Machine-learning estimates, not calculations

Q: What does estimated DFT-HSE06 give for helium diffusing interstitially in tetragonal ZrO2 (space group P42/nmc, no. 137) (tetragonal, charge state 0)?
A: The migration barrier is 1.19 eV.